Machine-learning estimates for known or invented materials

Calculations on crystalline Ru3Zr on amorphous HfO2 with 4.5 O/nm² between them with ML-r²SCAN (remark: a learned potential made the glass) yield a rigid work of separation of 3.55 J m-2.

With ML-HSE, we obtain for Y2Zn2O5 in Pna21 an estimated bandgap energy of 3.87 eV.

Calculations on a-Si$_{0.53}$Al$_{0.41}$Y$_{0.06}$O$_{1.09}$N$_{0.45}$ with ML-r²SCAN (remark: a learned potential made the glass) yield a formation energy per atom of -2.44 eV atom⁻¹.

Calculations on tetragonal Fe$_{3}$Sc$_{5}$ in No. 123 with ML-r²SCAN yield a shear modulus of 33.4 GPa.

With ML-r2SCAN+rVV10, we obtain for hexagonal CdSe(10$\bar{1}$0) with a NdMg$_{2}$(111) overlayer (remark: this method failed a lab check) an interface separation energy of 1.65 J m-2.

With ML-r²SCAN, we obtain for the Ti(Cd) alloy at 550 K a grain-boundary segregation free energy ΔG$_{seg}$ of -0.26 eV.

With ML-HSE, we obtain for monoclinic Hg$_{5}$CaBr$_{12}$ in No. 12 an estimated bandgap energy of 3.07 eV.

Calculations on Zn diffusion via vacancies in tetragonal Zn$_{2}$CdO$_{2}$ in No. 141 (ion charge: 1, path: the easiest) with ML-r2SCAN on a learned potential's paths yield a migration energy of 0.58 eV.

Calculations on AgAuTe2S2 in P2/c with ML-r2SCAN+rVV10 yield an ω$_{p}$ of 0.43 eV.

Calculations on the β-(Al$_{x}$Ga$_{1-x}$)$_{2}$O$_{3}$ (x = 0.25)/β-(Al$_{x}$In$_{1-x}$)$_{2}$O$_{3}$ (x = 0.75) heterojunction (substrate: β-In$_{0.25}$Ga$_{1.75}$O$_{3}$(010)) with an ML model of a dielectric-dependent hybrid with spin–orbit coupling (remark: this method failed a lab check) yield a valence band offset ΔE$_{v}$ (positive if lower in the second layer) of 0.34 eV.

With ML-HSE, we obtain for orthorhombic C$_{12}$H$_{24}$Si$_{3}$ in No. 43 an estimated bandgap energy of 5.83 eV.

Calculations on the (11$\bar{2}$3) facet of rhombohedral La$_{6}$TeO$_{12}$ in No. 148 with ML-r²SCAN yield a surface energy per unit area of 0.86 J m-2.

Calculations on the (001) surface of Bi2La8O15 in P-1 (from the bulk band edges) with ML-HSE yield a valence band maximum below the vacuum level of 4.77 eV.

With ML-BEEF-vdW, on RPBE's structures, we obtain for the (113) facet of tetragonal Ga$_{2}$Co$_{3}$MnV$_{2}$ in No. 115 a ΔE$_{ads}$ of H* (DFT, BEEF-vdW) of -0.73 eV.

With ML-r²SCAN, we obtain for an isolated Ge solute atom in cubic yttrium in No. 225 a dissolution energy from the elemental solute of -1.40 eV.

Calculations on triclinic MoCrBF$_{6}$ in No. 1 with ML-r2SCAN+U and HSE06 yield an electronic dielectric constant of 2.31.